A machine-learned model estimated all of the following values to approximate the stated functional; they are not calculations or measurements. Some random noise has been added.

The ML-estimated r2SCAN number for the relaxed separation work (lower of the values for leaving the impurity on the film or on the substrate) of Ir(111)/HfO2(110) (polar orthorhombic hafnia structure) with 12.3 atoms of Cl per square nanometre between film and substrate (remark: not checked against measurements) is about 0.79 J/m².
Next is ScB2(10-11) (aluminium diboride structure) coated with In(101), with Cl at an areal density of 13.1 nm^-2 at the boundary (remark: this method has passed no lab check, and failed one on pairs that react), where ML-estimated r2SCAN+rVV10 puts the impurity-modified work of separation at 1.3 J/m².
With exchange and correlation described by ML-estimated r2SCAN+rVV10, the relaxed interfacial work of separation for an interface holding Zr at a coverage of 0.57 ML between Sc(0001) and B-ended ZrB2(0001) (aluminium diboride structure) (remark: this method has passed no lab check, and failed one on pairs that react) is 4.9 J/m².
Estimated relaxed separation work (lower of the values for leaving the impurity on the film or on the substrate) for the CoAl(110)/rhombohedral MoB2-type MoB2(10-14) interface with 4.3e14 atoms/cm² of H (remark: this method has passed no lab check, and failed one on pairs that react) (ML-estimated r2SCAN+rVV10): 3.0 J/m2.
We report the ML-estimated r2SCAN+rVV10 work of separation after relaxation for Pt(001) on Hf-ended orthorhombic perovskite-type SrHfO3(010) with a sheet density of 1.1e15 C atoms per cm² between them (remark: this method failed a lab check: a work of adhesion's change between two substrates) as 1.69 J/m².
The entry for a film of Nb(110) on NbO(110) (niobium monoxide structure) with Si at a coverage of 1/4 ML at the interface (remark: not checked against measurements) records the ML-estimated r2SCAN interfacial work of separation (both surfaces relaxed, impurity retained by the one that binds it more strongly) as 3.39 J/m2.
Property: relaxed separation work (lower of the values for leaving the impurity on the film or on the substrate); system: TiN(001) deposited over an amount of Mn equivalent to 0.38 ML on Mo-ended CuAl2-type Mo2B(001) (remark: this method has passed no lab check, and failed one on pairs that react); ML-estimated r2SCAN+rVV10 value: 3.66 J/m2.
The ML-estimated r2SCAN+rVV10 number for the work of separation (relaxed separated slabs minus the joined interface, per unit area, with the impurity on its preferred side) of the CuPd(110)/spinel-type ZnGa2O4(001) interface with 14.5 Cl atoms per square nanometre (remark: this method failed a lab check: a work of adhesion's change between two substrates) is 0.5 J/m2.
Based on ML-estimated r2SCAN, the separation energy per unit area (after relaxation, impurity kept on the side that minimizes the energy) for the Ru(0001)/baryte-type BaSO4(100) boundary decorated with 9.1e14 atoms/cm² of O (remark: not checked against measurements) is estimated at 0.3 J/m².
